Estimated by a model fitted to DFT

Formula & Theory & Remark & Result \\
\hline
I4/mcm Fe2B(001) on P63/mmc Tc(10-11) & surrogate r2SCAN+rVV10 & - & separation work 5.81 J/m^2 \\
calcium hydride (001)/rubidium hexachlorostannate (111) interface & surrogate r2SCAN+rVV10 & - & separation work 0.46 J/m^2 \\
lithium(110)/lanthanum gallate (100) interface & surrogate r2SCAN+rVV10 & this method failed a lab check: work of separation & separation work 1.69 J/m^2 \\
BaO$_{2}$H$_{2}$(001)/praseodymium bromide (10$\bar{1}$0) interface & surrogate r2SCAN+rVV10 & - & separation work 0.41 J/m^2 \\
actinium(110)/titanium dioxide (112) [I4$_{1}$/amd] interface & surrogate r2SCAN+rVV10 & this method failed a lab check: work of separation & separation work 1.63 J/m^2 \\
hafnium nitride (100)/OsAl$_{2}$(110) interface & surrogate r2SCAN+rVV10 & this method failed a lab check: work of separation & separation work 2.83 J/m^2 \\
I4/mmm Tb2O2Te(103) on F-43m AlAs(110) & surrogate r2SCAN+rVV10 & - & separation work 0.91 J/m^2 \\
barium metaplumbate (121)/silver phosphate (110) interface & surrogate r2SCAN+rVV10 & - & separation work 1.23 J/m^2 \\
FeAl$_{6}$(001)/niobium(100) interface & surrogate r2SCAN+rVV10 & - & separation work 4 J/m^2 \\
Ba$_{3}$P$_{2}$O$_{8}$(0001)/GST124(0001) interface & surrogate r2SCAN+rVV10 & - & separation work 0.25 J/m^2 \\
niobium disilicide (0001)/Ti$_{3}$AlN(100) interface & surrogate r2SCAN+rVV10 & - & separation work 3.58 J/m^2 \\
YGe$_{3}$(021)/Zr$_{5}$Te$_{4}$(110) interface & surrogate r2SCAN+rVV10 & - & separation work 1.12 J/m^2 \\
InGaO$_{3}$(10$\bar{1}$2)/InGaP$_{2}$(112) [zincblende (110)] interface & surrogate r2SCAN+rVV10 & - & separation work 1.15 J/m^2 \\
tin(101)/hexagonal zinc sulfide (0001)A interface & surrogate r2SCAN+rVV10 & this method failed a lab check: work of separation & separation work 0.94 J/m^2 \\
lanthanum disilicate (011)/SmSF(001) interface & surrogate r2SCAN+rVV10 & - & separation work 0.6 J/m^2 \\
palladium ditelluride (0001)/Nb$_{2}$Se(001) interface & surrogate r2SCAN+rVV10 & - & separation work 0.79 J/m^2 \\
Pm-3m ZrIr3(110) on Pnma MoGe2(001) & surrogate r2SCAN+rVV10 & - & separation work 4.69 J/m^2 \\
yttrium phosphide (100)/calcium fluoride (111) interface & surrogate r2SCAN+rVV10 & this method failed a lab check: work of separation & separation work 0.52 J/m^2 \\
neodymium monosulfide (100)/copper indium diselenide (110) interface & surrogate r2SCAN+rVV10 & this method failed a lab check: work of separation & separation work 1.02 J/m^2 \\
scandium(0001)/calcite-structured calcium carbonate (10$\bar{1}$4) & surrogate r2SCAN+rVV10 & this method failed a lab check: a work of adhesion's change between two substrates & ideal work of separation (W$_{sep}$) 1.1 J/m^2 \\
palladium monosilicide (101)/ruthenium diboride (001) interface & surrogate r2SCAN+rVV10 & - & separation work 3.2 J/m^2 \\
TaRu(101)/dimolybdenum nitride (001) interface & surrogate r2SCAN+rVV10 & - & separation work 4.52 J/m^2 \\
dizirconium silicide (001)/tantalum monoboride (010) interface & surrogate r2SCAN+rVV10 & - & separation work 5.35 J/m^2 \\
PrCd(110)/nickel germanide (001) interface & surrogate r2SCAN+rVV10 & - & separation work 2.42 J/m^2 \\
LaMg$_{2}$(111)/tantalum nitride (10$\bar{1}$0) [P$\bar{6}$m2] interface & surrogate r2SCAN+rVV10 & - & separation work 2.35 J/m^2 \\
TiGa$_{3}$(112)/Pd$_{2}$B(110) interface & surrogate r2SCAN+rVV10 & - & separation work 2.48 J/m^2 \\
tin dioxide (110)/strontium titanate (110) interface & surrogate r2SCAN+rVV10 & - & separation work 1.18 J/m^2 \\
ZrNi$_{3}$(10$\bar{1}$1)/RbLuO$_{2}$(10$\bar{1}$4) interface & surrogate r2SCAN+rVV10 & this method failed a lab check: work of separation & separation work 1.14 J/m^2 \\
tantalum disilicide (0001)/rubidium oxide (111) interface & surrogate r2SCAN+rVV10 & this method failed a lab check: work of separation & separation work 0.6 J/m^2 \\
ditungsten carbide (101)/zirconium dihydride (101) interface & surrogate r2SCAN+rVV10 & - & separation work 3.19 J/m^2 \\
holmium(0001)/CoSn(20$\bar{2}$1) interface & surrogate r2SCAN+rVV10 & - & separation work 3.06 J/m^2 \\
indium(110)/VTc(110) interface & surrogate r2SCAN+rVV10 & - & separation work 2.91 J/m^2 \\